## Fm-3m HoS(100) on P63/mmc MoSe2(0001)
ML-r2SCAN+rVV10 results
remark: this method failed a lab check
work of separation W_sep: 0.81 J m⁻²